Estimates for ideal, clean interfaces

ZrNi3(0001) [P63/mmc]/Rh(111) [Fm-3m] interface / ML-estimated r2SCAN+rVV10 / work of separation 5.26 J/m²
Pd3Sn(111) [Pm-3m]/ScAl3(111) [Pm-3m] interface / ML-estimated r2SCAN+rVV10 / work of separation 3.41 J/m²
LiOH(001) [P4/nmm]/LaAlO3(11-20) [R-3c] interface / ML-estimated r2SCAN+rVV10 / work of separation 0.56 J/m²
I4/mmm Pa(101) on P212121 BaGeO3(001) / ML-estimated r2SCAN+rVV10 (remark: this method failed a lab check: work of separation) / work of separation 1.41 J/m²
P63/mmc MoSe2(0001) on Fm-3m PbSe(111) / ML-estimated r2SCAN+rVV10 / work of separation 0.28 J/m²
Sn(100) [I41/amd]/Cu2CdSiTe4(001) [I-42m] interface / ML-estimated r2SCAN+rVV10 (remark: this method failed a lab check: work of separation) / work of separation 0.62 J/m²
Pm-3n Mo3Ge(100) on Pm-3m HoHg(100) / ML-estimated r2SCAN+rVV10 / work of separation 3.36 J/m²
Ti3AlN(100) [Pm-3m]/ZrSiS(001) [P4/nmm] interface / ML-estimated r2SCAN+rVV10 / work of separation 2.04 J/m²
K2PtCl4(001) [P4/mmm]/HoN(100) [Fm-3m] interface / ML-estimated r2SCAN+rVV10 / work of separation 0.31 J/m²
P-3m1 Tm2O2S(01-11) on Cmc21 Si2N2O(110) / ML-estimated r2SCAN+rVV10 / work of separation 1.83 J/m²
Fm-3m ScSb(100) on P-3m1 Nd2O2Se(0001) / ML-estimated r2SCAN+rVV10 (remark: this method failed a lab check: work of separation) / work of separation 0.76 J/m²
P42/mnm Ti2N(210) on I-42d CuInTe2(103) / ML-estimated r2SCAN+rVV10 (remark: this method failed a lab check: work of separation) / work of separation 2.45 J/m²
P63/mmc NbSe2(0001) on Cmcm NiB(010) / ML-estimated r2SCAN+rVV10 / work of separation 1.28 J/m²
Au(111) [Fm-3m]/NbAs2(10-1) [C2/m] interface / ML-estimated r2SCAN+rVV10 / work of separation 1.56 J/m²
P-3m1 Sm2O2Se(01-11) on Pnma GdScO3(001) / ML-estimated r2SCAN+rVV10 / work of separation 1.23 J/m²
FePt(101) [P4/mmm]/MgAu(110) [Pm-3m] interface / ML-estimated r2SCAN+rVV10 / work of separation 2.99 J/m²